Predictions of a model fitted to DFT for possibly hypothetical materials:

Q: What does ML-r2SCAN+rVV10 give for the (21-31) surface of W(N3)6 (tungsten hexaazide) [P-3, No. 147]?
A: The ionization energy is 6.96 eV.

Task: estimate the ML-RPBE result for the (110) surface of Ta-Hf-Mo compound Ta4Hf3Mo [P4/mmm, No. 123].
Answer: adsorption energy of H by RPBE -0.92 eV

Task: estimate the ML-r²SCAN result for Li5Zn2Ni3In5O15 [Imm2].
Answer: hole mass 2.46 m_e

Q: What does ML-r²SCAN give for the Sr-Ga-Pd-Au compound SrGa4PdAu2 [Pnma, No. 62]?
A: The shear modulus is 28.9 GPa.

Q: What does ML-r²SCAN give for the Zn-In-Al compound Zn2In6Al [R3, No. 146]?
A: The plasma frequency is 7.04 eV.

Q: What does ML-r²SCAN give for a V_{Sr}^0 center in Ni2HfSr6C7O24 [P2_1/c, No. 14] (Sr-rich)?
A: The formation energy is 10.00 eV.

Q: What does ML-r2SCANh give for Sr2LaAlGe2O9 [Cmcm]?
A: The static dielectric constant is 14.9.

Q: What does ML-r2SCAN+rVV10, quasi-harmonic to first order give for CsYTe2 (cesium yttrium telluride) [R-3m, No. 166]?
A: The mean linear thermal expansion at 300 K by r2SCAN is 15.0 10⁻⁶/K.

Q: What does ML-r2SCAN with HSE06 band edges give for Ag3Sn on an In2AsP(001) substrate (remark: this method failed a lab check)?
A: The electron barrier is 0.02 eV.

Q: What does ML-HSE give for Sr5Bi4Rh6Se20 (strontium bismuth rhodium selenide) [P-1, No. 2]?
A: The predicted band gap is 1.07 eV.

Q: What does ML-r2SCAN with HSE06 band edges give for Be2Fe on an α-Ga2O3(0001) substrate (remark: this method failed a lab check)?
A: The electron barrier is -0.17 eV.

Task: estimate the ML-r2SCAN with HSE06 band edges result for PtGa2 on an AlGaSb2(001) substrate (remark: this method failed a lab check).
Answer: electron barrier 0.52 eV

Q: What does ML-r²SCAN give for MgZn2Se3 [P-31c] (temperature: 300)?
A: The mean lattice thermal conductivity with one isotope of each element at 300 K by the Boltzmann equation in r2SCAN is 4.7 W/(m K).

Task: estimate the ML-HSE result for Al4Zn3As4Te3 [P6_3, No. 173].
Answer: predicted band gap 2.30 eV

Q: What does an ML model of a learned potential give for amorphous germanium-antimony-tellurium-selenium (4 at.% Ge, 17 at.% Sb, 31 at.% Te and 48 at.% Se)?
A: The density is 5.17 g/cm³.

Task: estimate the ML-r2SCAN+U result for Sr2MnMoO6 (strontium manganese molybdenum oxide) [P2_1/c, No. 14].
Answer: hole mass 3.6 m_e

Task: estimate the ML-r2SCAN+rVV10 result for NaCaBr3 (sodium calcium bromide) [R-3, No. 148].
Answer: electron effective mass 0.37 electron masses

Q: What does ML-r2SCANh give for Sr3Al2O6 (tristrontium aluminate) [I4/mmm, No. 139]?
A: The electronic permittivity is 3.31.

Q: What does ML-r2SCAN+rVV10 give for the (131) surface of Tm3Tl3SiHg4Se12 [C2] (remark: 4f levels left out)?
A: The ionization energy is 5.46 eV.

Task: estimate the ML-r2SCAN on a learned potential's paths result for copper vacancy diffusion in pyrite-type copper diselenide (path: the easiest).
Answer: migration barrier 1.03 eV

Task: estimate the ML-r2SCAN+rVV10 result for the Sb(0001)/β-gallia-structured Al2O3(100) interface (remark: this method failed a lab check).
Answer: work of separation 0.26 J/m²

Task: estimate the ML-r²SCAN result for Ag3SnTe3 (silver tin telluride) [Imm2, No. 44].
Answer: phonon-limited resistivity at 300 K 76 μΩ cm

Task: estimate the ML-r²SCAN result for CeCuGe2 (cerium copper germanide) [Cmcm, No. 63].
Answer: shear modulus 48.2 GPa

Task: estimate the ML-r2SCAN+rVV10 result for a-C:H (39 at.% H, ρ = 1.988 g/cm³) (remark: a learned potential made the glass).
Answer: Young's modulus 167 GPa